Estimated by a model fitted to DFT

When O-site As complexed with Al-site In in theta-Al2O3 is calculated with ML-predicted hybrid DFT (HSE06) (remark: shallow levels aren't counted), the transition level above valence band (+1/0) is 2.43 eV.
When Si-site B complexed with O-site Te in alpha-quartz SiO2 (P3_221, no. 154) is calculated with surrogate hybrid DFT (HSE06), the binding energy (positive if they attract) (between neutral defects) is 3.08 eV.
When diffusion of the Ni_Zr-v_Zr complex in tetragonal ZrO2 (doubly negative) is calculated with ML-predicted hybrid DFT (HSE06), the migration barrier is 2.83 eV.
When a C interstitial defect complexed with a Cr interstitial defect in β-Si3N4 is calculated with ML-hybrid DFT (HSE06) (remark: shallow levels aren't counted), the transition level above valence band (+1/0) is 2.63 eV.
We ran ML-estimated hybrid DFT (HSE06) on Al on a lattice site complexed with Sc on a lattice site in diamond cubic Si (Fd-3m, no. 227) (remark: shallow levels aren't counted) and found that its transition level above valence band (+1/0) is 0.11 eV.
We ran ML-hybrid DFT (HSE06) on P on Ge's site next to S on Ge's site in zinc-blende SiGe (F-43m) (an ordered alloy) (remark: shallow levels aren't counted) and found that its transition level above valence band (+1/0) is 1.04 eV.
We ran ML-predicted DFT (r2SCAN) on diffusion of the As_C-v_C complex in 4H-SiC (singly positive) and found that its migration barrier is 5.02 eV.
When Hf-site As complexed with a missing Zr atom in HfZrO4 (Pc, no. 7) (atomically ordered alloy) is calculated with ML-predicted hybrid DFT (HSE06) (remark: shallow levels aren't counted), the transition level above valence band (+1/0) is 1.36 eV.
When La-site Ge complexed with a Ni interstitial defect in hexagonal La2O3 (P-3m1, no. 164) is calculated with ML-estimated hybrid DFT (HSE06) (remark: shallow levels aren't counted), the transition level above valence band (-3/-4) is 5.28 eV.
We ran surrogate hybrid DFT (HSE06) on Ga-site Ca complexed with Ga-site Ge in wurtzite GaN and found that its binding energy (positive if they attract) (Ca_Ga(-1) + Ge_Ga(+1) → Ca_Ga–Ge_Ga(0)) is 0.56 eV.
When N-site C complexed with Si-site W in sinoite (Si2N2O) is calculated with surrogate hybrid DFT (HSE06), the binding energy (positive if they attract) (C_N(0) + W_Si(+2) → C_N–W_Si(+2)) is 0.26 eV.
We ran estimated hybrid DFT (HSE06) on Se-site F complexed with a N interstitial defect in sphalerite ZnSe and found that its binding energy (positive if they attract) (F_Se(+1) + N_i(+1) → F_Se–N_i(+2)) is 0.48 eV.
When Hf-site Al complexed with Hf-site Sr in HfO2 (Pca2_1, no. 29) is calculated with ML-predicted hybrid DFT (HSE06), the binding energy (positive if they attract) (Al_Hf(0) + Sr_Hf(0) → Al_Hf–Sr_Hf(0)) is 1.45 eV.
We ran ML-predicted hybrid DFT (HSE06) on O-site As complexed with O-site Te in c-In2O3 (remark: shallow levels aren't counted) and found that its transition level above valence band (+5/+3) is 0.95 eV.
We ran ML-predicted hybrid DFT (HSE06) on W-site B complexed with W-site Hf in tungstenite (WS2) (P6_3/mmc, no. 194) and found that its binding energy (positive if they attract) (B_W(-1) + Hf_W(-2) → B_W–Hf_W(-3)) is -0.39 eV.
We ran ML-estimated hybrid DFT (HSE06) on Sn on a lattice site complexed with a F interstitial defect in Ge-I and found that its binding energy (positive if they attract) (Sn_Ge(0) + F_i(-1) → Sn_Ge–F_i(-1)) is -0.01 eV.